Surrogate-model predictions

RbAlF4(100)/MgAl2C2(10-11) stack
functional: ML-predicted r2SCAN+rVV10
interface separation energy: 0.69 J m⁻²

CuAu(001)/SrMg(100) stack
functional: ML-predicted r2SCAN+rVV10
interface separation energy: 2.66 J m⁻²

NbSi2(10-10)/NaF(100) stack
functional: ML-predicted r2SCAN+rVV10
remark: this method failed a lab check: work of separation
interface separation energy: 0.87 J m⁻²

Pt2B(0001)/Ba2ZrO4(001) stack
functional: ML-predicted r2SCAN+rVV10
remark: this method failed a lab check: work of separation
interface separation energy: 1 J m⁻²

TiN(001)/tungsten carbide-structured MoC(10−10)
functional: ML-predicted r2SCAN+rVV10
remark: this method has passed no lab check, and failed one on pairs that react
work of interfacial separation per unit area: 2.3 J m⁻²

WTe2(001)/cubic TaN(100) stack
functional: ML-predicted r2SCAN+rVV10
interface separation energy: 1.1 J m⁻²

Ag(100)/IrP3(100) stack
functional: ML-predicted r2SCAN+rVV10
remark: this method failed a lab check: work of separation
interface separation energy: 1.67 J m⁻²

R-3m PtCoO2(01-12) on Pnnm PtGe2(110)
functional: ML-predicted r2SCAN+rVV10
interface separation energy: 1.55 J m⁻²

Pnma NaMgF3(101) on Pm-3m TlCl(100)
functional: ML-predicted r2SCAN+rVV10
interface separation energy: 0.32 J m⁻²

R-3m RbLaSe2(11-20) on P-3m1 BaMg2As2(0001)
functional: ML-predicted r2SCAN+rVV10
interface separation energy: 0.64 J m⁻²

P4/mcc NbTe4(110) on P63/mmc Os(10-10)
functional: ML-predicted r2SCAN+rVV10
interface separation energy: 1.98 J m⁻²

In(101) on MoB2(01−12) (rhombohedral MoB2 structure)
functional: ML-predicted r2SCAN+rVV10
remark: this method has passed no lab check, and failed one on pairs that react
work of interfacial separation per unit area: 2.3 J m⁻²

Fm-3m Pt(111) on P-4m2 HgCdTe2(001) [zincblende (100)]
functional: ML-predicted r2SCAN+rVV10
remark: this method failed a lab check: work of separation
interface separation energy: 1.23 J m⁻²

fcc Co(111)/Pt3Ge2(001) stack
functional: ML-predicted r2SCAN+rVV10
interface separation energy: 2.68 J m⁻²

Ga(010)/rutile-structured ZnF2(100)
functional: ML-predicted r2SCAN+rVV10
remark: this method has passed no lab check, and failed one on pairs that react
work of interfacial separation per unit area: 1.05 J m⁻²

P21/m Nb2Se3(10-1) on Pnna GeAsSe(001)
functional: ML-predicted r2SCAN+rVV10
remark: this method failed a lab check: work of separation
interface separation energy: 0.27 J m⁻²

Cd(0001)/HfO2(−111) (baddeleyite type)
functional: ML-predicted r2SCAN+rVV10
remark: this method failed a lab check: a work of adhesion's change between two substrates
work of interfacial separation per unit area: 0.61 J m⁻²

Pmn21 Te2SO7(010) on Fm-3m NaBr(100)
functional: ML-predicted r2SCAN+rVV10
interface separation energy: 0.06 J m⁻²

BaSe(100)/HgF2(111) stack
functional: ML-predicted r2SCAN+rVV10
interface separation energy: 1.24 J m⁻²

YSi(001)/Au(110) stack
functional: ML-predicted r2SCAN+rVV10
interface separation energy: 2.89 J m⁻²

Pna21 BeSiN2(010) on P63/mmc BaNiO3(11-20)
functional: ML-predicted r2SCAN+rVV10
interface separation energy: 1.69 J m⁻²

Cd(0001)/spinel-structured ZnAl2O4(001)
functional: ML-predicted r2SCAN+rVV10
remark: this method failed a lab check: a work of adhesion's change between two substrates
work of interfacial separation per unit area: 0.51 J m⁻²

Ti3Se4(10-10)/VB2(10-12) stack
functional: ML-predicted r2SCAN+rVV10
interface separation energy: 2.13 J m⁻²

InSe(0001) (P63/mmc)/Na2Se(111) stack
functional: ML-predicted r2SCAN+rVV10
interface separation energy: 0.21 J m⁻²

TaAs(001)/Ba2PCl(0001) stack
functional: ML-predicted r2SCAN+rVV10
remark: this method failed a lab check: work of separation
interface separation energy: 0.9 J m⁻²

Cu3Au(111)/ZnV2O6(001) stack
functional: ML-predicted r2SCAN+rVV10
remark: this method failed a lab check: work of separation
interface separation energy: 0.9 J m⁻²

Ni(001) on ThO2(111) (fluorite structure)
functional: ML-predicted r2SCAN+rVV10
remark: this method failed a lab check: a work of adhesion's change between two substrates
work of interfacial separation per unit area: 1.56 J m⁻²

Li3NbO4(100)/NiO(100) stack
functional: ML-predicted r2SCAN+rVV10
interface separation energy: 2.25 J m⁻²

Cu(110)/Ag(110) stack
functional: ML-predicted r2SCAN+rVV10
interface separation energy: 2.36 J m⁻²

NaErS2(10-14)/Ca3Ti2O7(100) stack
functional: ML-predicted r2SCAN+rVV10
interface separation energy: 1.26 J m⁻²

VH2(111)/AgCl(100) stack
functional: ML-predicted r2SCAN+rVV10
remark: this method failed a lab check: work of separation
interface separation energy: 0.71 J m⁻²

Ti(10-10)/TiAl(110) stack
functional: ML-predicted r2SCAN+rVV10
interface separation energy: 3.77 J m⁻²